crystal  symmetry  case  method  remark  result
As2S3  P-1, #2  -  ML-r2SCAN+rVV10 and r2SCAN  -  average ħω_LO 31.9 meV
LiZnIn2P3  P42/mmc, #131  -  ML-DFT (r2SCAN)  -  atomization energy per atom 2.94 eV/atom
Y3AsS3  P63/m, #176  -  ML-r2SCAN+rVV10  -  vl 4.92 km/s
Mn2Rh4InSn  R-3m, #166  -  ML-DFT (r2SCAN)  -  elastic stiffness C13 112 GPa
Zr3C2As  Imm2, #44  -  ML-DFT (r2SCAN)  -  bulk modulus B 180 GPa
Mg5AuO6  C2/m  -  ML-hybrid DFT (HSE06)  -  predicted lowest direct bandgap 1.82 eV
La3Ir4Mg4  Immm, #71  -  ML-DFT (r2SCAN)  -  spin-orbit-corrected cohesive energy E_coh 4.57 eV/atom
YTa2PtIr  I4mm, #107  -  ML-DFT (r2SCAN)  -  ε2^inter(3 eV) 14.1
LaAlO3  R-3c, #167  Al_La defect, in the growth limit that most favours this defect  ML-r2SCAN with HSE06 band edges  further charges may be stable  formation energy E_f of the defect with charge -1 for a Fermi level at the top of the valence band 8.10 eV
SiNi2Ru4Pt36Rh9  R3m, #160  -  ML-DFT (r2SCAN)  -  ε2^inter(1.25 eV) 49.6
CaLa2Te4  I-42d  -  ML-r2SCAN+SOC  -  conduction-band spin-splitting coefficient α 0.0792 eV Å
RbKMn2Cl6  P21, #4  -  ML-r2SCAN+U+rVV10  -  largest local spin moment inside an integration sphere 4.39 μ_B
Rb4PaU3S12  Im-3m  at 300 K  ML-r2SCAN+rVV10  -  wavenumber below which vibrational modes carry 50% of the heat current 51.6 1/cm
Mg9Al3V4Pb6Au  Pmm2, #25  -  ML-DFT (r2SCAN)  -  vm 2.55 km/s
SrAl2S4  P21/c  -  ML-DFT (r2SCAN)  -  bulk modulus B 39 GPa
Pt10As4B  R-3m, #166  -  ML-DFT (r2SCAN)  -  maximum plasma frequency 4.80 eV